Estimates from a network trained on simulations for real and hypothetical materials (not first-principles results)

ML-DFT (r2SCAN) run on Bi3GeO (Pnma) finished: resistivity times mean free path = 36 ×10⁻¹⁶ Ω m²
ML-r2SCAN+rVV10 run on Au4PbPt (No. 10) finished: resistivity times mean free path = 14 ×10⁻¹⁶ Ω m²
ML-DFT (r2SCAN) run on MnCeSi2 (No. 63) finished: resistivity times mean free path = 32 ×10⁻¹⁶ Ω m²
ML-DFT (r2SCAN) run on Pd3Ga15Mg4Th9 (No. 63) finished: resistivity times mean free path = 42 ×10⁻¹⁶ Ω m²
ML-DFT (r2SCAN) run on Ni15S32 (C2/m) finished: resistivity times mean free path = 75 ×10⁻¹⁶ Ω m²
ML-DFT (r2SCAN) run on PdAl2Ta5 (No. 140) finished: resistivity times mean free path = 21 ×10⁻¹⁶ Ω m²
ML-DFT (r2SCAN) run on ReGaVMg7 (No. 191) finished: resistivity times mean free path = 26 ×10⁻¹⁶ Ω m²
ML-DFT (r2SCAN) run on Pd3Ge2 (Cmcm) finished: resistivity times mean free path = 13 ×10⁻¹⁶ Ω m²
ML-DFT (r2SCAN) run on Au2PdRhSc6 (No. 146) finished: resistivity times mean free path = 28 ×10⁻¹⁶ Ω m²
ML-DFT (r2SCAN) run on RhPd3Ir2Co2 (No. 123) finished: resistivity times mean free path = 8 ×10⁻¹⁶ Ω m²
ML-DFT (r2SCAN) run on Au7RuV28Nb3Mn7 (No. 166) finished: resistivity times mean free path = 25 ×10⁻¹⁶ Ω m²
ML-DFT (r2SCAN) run on ordered Ca2Te1.5Se1.5IrRh (No. 111) finished: resistivity times mean free path = 32 ×10⁻¹⁶ Ω m²